A fitted model's guesses for materials that may not exist:

crystal; theory; remark; n-type Schottky barrier height [eV]
MoB on CdSe(000-1); ML-r2SCAN with HSE06 band edges; this method failed a lab check; 0.14
FeCo2Ga in contact with ZnO(000-1); ML-r2SCAN with HSE06 band edges; this method failed a lab check; -0.02
Zr3Co on InGaP2(110); ML-r2SCAN with HSE06 band edges; this method failed a lab check; 0.78
V3Rh in contact with Si(100), with Se segregated at the interface; ML-r2SCAN with HSE06 band edges; this method failed a lab check; 0.48
HfN in contact with Si(100); ML-r2SCAN with HSE06 band edges; this method failed a lab check; 0.49
Ta5Si3 in contact with AlGaN2(10-10); ML-r2SCAN with HSE06 band edges; this method failed a lab check; 1.66
YTe in contact with Si(100), with Sb segregated at the interface; ML-r2SCAN with HSE06 band edges; this method failed a lab check; 0.28
AuGa in contact with GaN(10-10); ML-r2SCAN with HSE06 band edges; this method failed a lab check; 1.00
WP2 in contact with Ge(100); ML-r2SCAN with HSE06 band edges; this method failed a lab check; 0.56
HfNi2Si2 on Ga2AsSb(001); ML-r2SCAN with HSE06 band edges; this method failed a lab check; 0.19
Ti2N on InAlAs2(110); ML-r2SCAN with HSE06 band edges; this method failed a lab check; 0.45
YIr in contact with CdSe(0001); ML-r2SCAN with HSE06 band edges; this method failed a lab check; -0.51
Nb3Sn in contact with BeTe(001); ML-r2SCAN with HSE06 band edges; this method failed a lab check; 1.91
VPd3 on InAs(001); ML-r2SCAN with HSE06 band edges; this method failed a lab check; -0.30
LaCu2 on ZnSe(110); ML-r2SCAN with HSE06 band edges; this method failed a lab check; 0.48
CoAl in contact with 6H-SiC(0001); ML-r2SCAN with HSE06 band edges; this method failed a lab check; 1.09